Estimated by a model fitted to DFT

Task: estimate the surrogate r2SCAN+rVV10 result for YSi2 (11-20) [P6/mmm] on a V2O5 (001) [P2_1/m] substrate (remark: this method failed a lab check: work of separation).
Answer: work of separation 1.5 J/m²

Q: What does surrogate r2SCAN+rVV10 give for Fm-3m Ir2P(111) on P63/mmc Ti3SiC2(0001)?
A: The work of separation is 5.3 J/m².

Task: estimate the surrogate r2SCAN+rVV10 result for P4/mmm FePd(001) on P-421c Pd4S(100).
Answer: work of separation 4.5 J/m²

Task: estimate the surrogate r2SCAN+rVV10 result for In (101) [I4/mmm] on a KLaS2 (0001) [R-3m] substrate (remark: this method failed a lab check: work of separation).
Answer: work of separation 0.3 J/m²

Q: What does surrogate r2SCAN+rVV10 give for P63/mmc Pm(0001) on Fm-3m ScB12(100)?
A: The work of separation is 3.5 J/m².

Q: What does surrogate r2SCAN+rVV10 give for Im-3m Ta(111) on F-43m AlP(111)A (remark: this method failed a lab check: work of separation)?
A: The work of separation is 3.8 J/m².

Task: estimate the surrogate r2SCAN+rVV10 result for Nb3Au (111) [Pm-3n] on a TaB (111) [Cmcm] substrate.
Answer: work of separation 4.6 J/m²

Q: What does surrogate r2SCAN+rVV10 give for P213 PtAl(111) on 4H SiC(10-10) (remark: this method failed a lab check: work of separation)?
A: The work of separation is 3.4 J/m².

Task: estimate the surrogate r2SCAN+rVV10 result for R-3 MgPdF6(0001) on P63/mmc MoTe2(0001).
Answer: work of separation 0.6 J/m²

Q: What does surrogate r2SCAN+rVV10 give for Ti3InN (100) [Pm-3m] on a BaTe3 (001) [P-42_1m] substrate (remark: this method failed a lab check: work of separation)?
A: The work of separation is 2.4 J/m².

Task: estimate the surrogate r2SCAN+rVV10 result for AlN (10-10) [P6_3mc] on a ZnRh2O4 (111) [Fd-3m] substrate.
Answer: work of separation 3 J/m²

Task: estimate the surrogate r2SCAN+rVV10 result for P21/c Co2Al9(001) on C2/m CoGe(110).
Answer: work of separation 3.6 J/m²

Q: What does surrogate r2SCAN+rVV10 give for C2/c MgGeO3(11-1) on Fm-3m HgF2(111)?
A: The work of separation is 1.3 J/m².

Task: estimate the surrogate r2SCAN+rVV10 result for Pd3Sn (100) [Pm-3m] on an YAg (110) [Pm-3m] substrate.
Answer: work of separation 3.7 J/m²

Task: estimate the surrogate r2SCAN+rVV10 result for LuNbO4 (010) [C2/c] on an Ag2BaSnSe4 (001) [I222] substrate.
Answer: work of separation 0.5 J/m²

Task: estimate the surrogate r2SCAN+rVV10 result for BaPbO3 (121) [Imma] on a ZrO2 (110) [Fm-3m] substrate.
Answer: work of separation 2 J/m²

Task: estimate the surrogate r2SCAN+rVV10 result for TeO3 (0001) [R-3c] on a SiO2 (101) [P4_12_12] substrate.
Answer: work of separation 2.5 J/m²

Q: What does surrogate r2SCAN+rVV10 give for W2C (101) [Pbcn] on an OsAl2 (101) [I4/mmm] substrate (remark: this method failed a lab check: work of separation)?
A: The work of separation is 4.2 J/m².

Task: estimate the surrogate r2SCAN+rVV10 result for Pt3Ge (101) [I4/mcm] on an InGaO3 (0001) [P6_3/mmc] substrate (remark: this method failed a lab check: work of separation).
Answer: work of separation 1.3 J/m²

Q: What does surrogate r2SCAN+rVV10 give for the C-terminated Ti3AlC (111) (antiperovskite type)/La (111) interface (remark: this method has passed no lab check, and failed one on pairs that react)?
A: The work of separation is 3 J/m².

Task: estimate the surrogate r2SCAN+rVV10 result for ScAl3 (100) [Pm-3m] on an Ag (111) [Fm-3m] substrate.
Answer: work of separation 2.3 J/m²

Task: estimate the surrogate r2SCAN+rVV10 result for CaO (100) [Fm-3m] on a Ba2BiSbO6 (10-14) [R-3] substrate.
Answer: work of separation 0.9 J/m²

Q: What does surrogate r2SCAN+rVV10 give for MoSe2 (0001) [P6_3/mmc] on a Cu2HgGeS4 (001) [I-42m] substrate?
A: The work of separation is 0.3 J/m².

Task: estimate the surrogate r2SCAN+rVV10 result for SrHg (100) [Pm-3m] on a Fe (110) [Im-3m] substrate.
Answer: work of separation 2.2 J/m²

Q: What does surrogate r2SCAN+rVV10 give for R32 Ni3Se2(10-11) on Im-3m Cr(100)?
A: The work of separation is 2.6 J/m².

Task: estimate the surrogate r2SCAN+rVV10 result for P63/mmc Pt2Si3(0001) on R3m NiS(02-21).
Answer: work of separation 1.7 J/m²

Task: estimate the surrogate r2SCAN+rVV10 result for R-3m NaLuS2(0001) on P63mc CdBr2(0001).
Answer: work of separation 0.3 J/m²

Task: estimate the surrogate r2SCAN+rVV10 result for ZnAl2O4 (110) [Fd-3m] on a Cu3VSe4 (110) [P-43m] substrate.
Answer: work of separation 1 J/m²

Task: estimate the surrogate r2SCAN+rVV10 result for Sn (100) [I4_1/amd] on a Zr3O (10-11) [R-3c] substrate.
Answer: work of separation 2.5 J/m²

Task: estimate the surrogate r2SCAN+rVV10 result for Mo2B (211) [I4/mcm] on a ZrB2 (10-11) [P6/mmm] substrate.
Answer: work of separation 4.4 J/m²

Task: estimate the surrogate r2SCAN+rVV10 result for NbSi2 (10-10) [P6_222] on a CoPt (100) [P4/mmm] substrate.
Answer: work of separation 5.2 J/m²

Q: What does surrogate r2SCAN+rVV10 give for NbAu2 (10-10) [P6/mmm] on a Cu6Sn5 (100) [C2/c] substrate?
A: The work of separation is 3.2 J/m².